* ZnTl2PoO6 (Fm-3m, no. 225): ML-r2SCANh ε(0) 52.8
* ScAs3S6 (R3): ML-r2SCAN and r2SCAN+rVV10 ε(0) 23.8